Properties predicted by machine learning for known or invented materials.

Mn7Al intermetallic (space group C2/m)
functional: ML-r²SCAN
formation enthalpy: -0.1 eV atom⁻¹

AlYS3 (aluminum yttrium sulfide) (space group Pnma), Al–Y exchange defect, charge: 0
functional: ML-r2SCAN+rVV10
antisite pair formation energy (nearby sites): 2.1 eV

Mg8Ti7NbSiB7 (space group I-4m2)
functional: ML-r²SCAN
formation enthalpy: -0.4 eV atom⁻¹

Al4As3P (space group Pmm2), neutral arsenic vacancy, under arsenic-rich conditions
functional: ML-r2SCAN+rVV10
defect formation enthalpy ΔHf: 4.5 eV

Zr4PdIn intermetallic (space group C2/c)
functional: ML-r²SCAN
formation enthalpy: -0.3 eV atom⁻¹

AgNbO3–KSb0.75Ta0.25O3 heterointerface grown on KTa0.75Nb0.25O3(001)
functional: an ML model of a dielectric-dependent hybrid with spin–orbit coupling
remark: this method failed a lab check
valence band offset of AgNbO3 with respect to KTa0.25Sb0.75O3: 1.2 eV

CaLaNi2As2 (space group P-3m1)
functional: ML-r²SCAN
ρ(300 K): 28 μΩ-cm

CoCu2Ni5Pt11 intermetallic (space group I4/m)
functional: ML-r²SCAN
Drude plasma frequency: 4.3 eV